Estimated by a model fitted to DFT

Crystal, Space group, Case, Functional, Result
monoclinic zirconium dioxide, "P2₁/c, no. 14", Li(Zr)–Si(Zr), ML-predicted HSE06 hybrid DFT, binding energy (positive if they attract) (Li_Zr(0) + Si_Zr(0) → Li_Zr–Si_Zr(0)) 1.12 eV
monoclinic hafnia, "P2₁/c, no. 14", In(Hf)–Oᵢ, ML-estimated HSE06 hybrid DFT, binding energy (positive if they attract) (In_Hf(-1) + O_i(+2) → In_Hf–O_i(+1)) 0.93 eV
zinc-blende SiGe, F-43m, "Au on Ge's site next to interstitial F, an ordered alloy", ML-estimated HSE06 hybrid DFT, binding energy (positive if they attract) (Au_Ge(0) + F_i(+1) → Au_Ge–F_i(+1)) 0.56 eV
aluminum nitride (AlN), -, C(N)–Nᵢ, ML-predicted HSE06 hybrid DFT, binding energy (positive if they attract) (C_N(-1) + N_i(+1) → C_N–N_i(0)) 2.21 eV
bixbyite yttria, -, Hᵢ–Kᵢ, ML-predicted HSE06 hybrid DFT, binding energy (positive if they attract) (H_i(+1) + K_i(+1) → H_i–K_i(+2)) -0.17 eV
α-quartz SiO2, P3221, As on O's site next to As on Si's site, ML-estimated HSE06 hybrid DFT, binding energy (positive if they attract) (As_O(-1) + As_Si(+1) → As_O–As_Si(0)) 3.36 eV
diamond cubic Si, Fd-3m, interstitial Cu next to interstitial Cu, surrogate HSE06 hybrid DFT, binding energy (positive if they attract) (between neutral defects) 0.63 eV
sphalerite (zinc sulphide), -, N(S)–Ti(Zn), ML-estimated HSE06 hybrid DFT, binding energy (positive if they attract) (between neutral defects) 2.83 eV